Machine-learning estimates for known or invented materials

Formula; Space group; System; Theory; Remark; Result
K2Pr3Al2SiBr13; P-1, no. 2; -; ML-r²SCAN+rVV10 shifted to the HSE06 gap; -; birefringence at long wavelengths 0.070
Zn3Al5Re4O11N5; R3m, no. 160; -; ML-r2SCAN; -; hole density of states mass 4.9 m_e
Sr2LiBi2; C2/m, no. 12; -; ML-HSE06; -; predicted band gap with spin-orbit coupling 0.00 eV
monoclinic HgCdO2(100) on a cubic Ge(110) substrate; -; -; ML-r²SCAN+rVV10 with HSE06 band edges; -; conduction offset (film less substrate) -0.50 eV
TiPu2O6; P-3m1, no. 164; -; ML-r2SCAN; -; distance to the next valence band of its spin 0.032 eV
cubic KZnF3(110) on a tetragonal CdZnTe2(100) [zincblende (110)] substrate, fit 2; -; -; ML-r²SCAN+rVV10; -; interface dipole 0.05 eV
LaSI (lanthanum sulfide iodide); C2/m, no. 12; -; ML-r²SCAN+rVV10; -; predicted least direct gap with spin-orbit coupling 2.92 eV
TlAl(CO3)2; R-3; -; ML-r²SCAN shifted to the HSE06 gap; -; birefringence at long wavelengths 0.192
ScMgAl4In2; P4/mmm, no. 123; -; ML-r2SCAN; -; hydrostatic bulk modulus 70 GPa
HfZnSi; Pnma, no. 62; -; ML-r2SCAN; -; rms Fermi velocity 5.10 ×10⁵ m/s
UMoS6; P2_1/c, no. 14; -; ML-r2SCAN; -; Debye temperature 248 K
AgMgAsS3; P2_13, no. 198; boron dopant on a magnesium site; ML-r²SCAN+rVV10 with HSE06 band edges; further charges may be stable; transition level below conduction band (0/-1) 0.97 eV